Estimated by a model fitted to DFT

compound	case	theory	remark	result
bixbyite In2O3	Li on In's site next to Zn on In's site	ML-HSE06	shallow levels aren't counted	E(-1/-2) − E_VBM 1.78 eV
monoclinic HfO2	nearest-neighbour pair of one La atom in place of a host Hf atom and one Fe atom in an interstitial position	ML-predicted HSE06	shallow levels aren't counted	+3/+2 level relative to the VBM 1.02 eV